Approximate values from a learned model (not first-principles results)

crystal & symmetry & method & result \\
\hline
BaY5Bi6 & C2/m & ML-DFT-r2SCAN & ω$_{p}$ 2.59 eV \\
Ir$_{4}$ScSn$_{5}$Y$_{2}$ & I4/mmm, no. 139 & ML-DFT-r2SCAN & ω$_{p}$ 3.15 eV \\
C$_{6}$CaCo$_{18}$Ti$_{6}$Zr$_{4}$ & R$\bar{3}$m, no. 166 & ML-r²SCAN, from the Fermi surface & mean plasma energy ħω_p 1.55 eV \\
Ag$_{2}$La$_{3}$Mg$_{3}$Pd$_{6}$Zn$_{10}$ & Immm, no. 71 & ML-DFT-r2SCAN & ω$_{p}$ 4.05 eV \\
Ba3Zn8 & Immm & ML-DFT-r2SCAN & ω$_{p}$ 3.63 eV \\
GaNTiZn$_{2}$ & P4/mmm, no. 123 & ML-DFT-r2SCAN & ω$_{p}$ 3.66 eV \\
La5Sn3 & P63/mcm & ML-DFT-r2SCAN & ω$_{p}$ 1.53 eV \\
BaGa$_{9}$Mg$_{2}$Pt$_{5}$Si$_{4}$ & R$\bar{3}$m, no. 166 & ML-DFT-r2SCAN & ω$_{p}$ 3.80 eV \\
Al$_{3}$Au$_{4}$CaMg$_{2}$Ru$_{2}$ & Immm, no. 71 & ML-DFT-r2SCAN & ω$_{p}$ 3.95 eV \\
AlCrRu$_{4}$Ti$_{2}$W$_{2}$ & Cm, no. 8 & ML-DFT-r2SCAN & ω$_{p}$ 2.57 eV \\
La$_{2}$Pd$_{9}$Sc$_{2}$V & P4/nmm, no. 129 & ML-DFT-r2SCAN & ω$_{p}$ 2.82 eV \\
Ba$_{2}$O$_{5}$Ti$_{2}$ & Pmmm, no. 47 & ML-r²SCAN+U & ω$_{p}$ 1.45 eV \\
Ag$_{4}$Sc$_{5}$Sr & P4/mmm, no. 123 & ML-DFT-r2SCAN & ω$_{p}$ 3.52 eV \\
PtRhTe$_{2}$ & R3m, no. 160 & ML-DFT-r2SCAN & ω$_{p}$ 5.25 eV \\
Nd$_{3}$Pt$_{4}$ & R$\bar{3}$, no. 148 & ML-DFT-r2SCAN & ω$_{p}$ 2.74 eV \\
Ag$_{5}$As$_{22}$Cu$_{7}$La$_{14}$Ni$_{28}$ & Amm2, no. 38 & ML-DFT-r2SCAN & ω$_{p}$ 1.89 eV \\
LaPtRh$_{3}$Y & P$\bar{3}$m1, no. 164 & ML-DFT-r2SCAN & ω$_{p}$ 3.11 eV \\
Al$_{8}$Ir$_{10}$Mn$_{2}$Pd$_{16}$Y & Immm, no. 71 & ML-DFT-r2SCAN & ω$_{p}$ 2.77 eV \\
YCo2Sb2 & P4/nmm & ML-DFT-r2SCAN & ω$_{p}$ 3.46 eV \\
Cu$_{15}$Ge$_{4}$ & I$\bar{4}$3d, no. 220 & ML-DFT-r2SCAN & ω$_{p}$ 4.12 eV \\
HfCo2Au & P4/mmm & ML-DFT-r2SCAN & ω$_{p}$ 3.05 eV \\
Au$_{2}$CCo$_{2}$Zr$_{2}$ & C2/m, no. 12 & ML-DFT-r2SCAN & ω$_{p}$ 2.84 eV \\
B$_{2}$C$_{2}$La$_{16}$N$_{3}$Pd$_{3}$ & Pca2$_{1}$, no. 29 & ML-DFT-r2SCAN & ω$_{p}$ 1.52 eV \\
P$_{5}$Sn$_{4}$ & R$\bar{3}$m, no. 166 & ML-r²SCAN, from the Fermi surface & mean plasma energy ħω_p 4.39 eV \\